# Learned estimates of DFT results for possibly hypothetical materials (not calculations)

ML-r2SCAN meta-GGA gives Sc and Ir on each other's sites in scandium iridium boride (ScIr3B3) in P63/m (charge: 0) a swap energy ΔE_swap for two nearby atoms of 3.4 eV. ML-r2SCAN meta-GGA gives the (010) face of sodium magnesium sulfide (Na2MgS2) in Ibam an IP of 5.0 eV. ML-r2SCAN and r2SCAN+rVV10 predicts that ordered BeTe0.8Se0.2 in P3m1 has an εs of 8. ML-r2SCAN+rVV10 with HSE06 band edges predicts that P21/c Co2Al9(101) deposited on P-3m1 BaMg2Bi2(10-11) (remark: this method failed a lab check) has an n-SBH of 0.4 eV.